Estimates, from a fitted model

Columns: ML-estimated band gap energy [electronvolts]; ML-estimated shear modulus [GPa]; ML-estimated atomic volume Ω [Å³]; ML-estimated compression modulus [GPa]; ML-estimated highest phonon frequency [cm^-1]
Rb4 Se4 Ti1 | 2.35 6.6 36.5 16.1 318
GaI2.88Cl0.12O9 | 4.07 21 14.77 34.1 876
Cd0.05Zn0.95S | 3.52 31 20.1 76 329
B1 Ga4 S10 Sm1 Sn1 | 2.61 22 21.7 43.5 682
Cu2ZnSn0.8Si0.2S4 | 1.67 31 19.59 76 445
Br1 I1 O2 Y2 (P4/nmm, #129) | 4.82 24 22.4 37.2 558
Rb2AgBi0.7Sb0.3Br6 | 2.10 8 35.1 22.9 187
Rb0.2Cs0.8Mn2CuSe4 | 0.98 13 26.1 26.5 261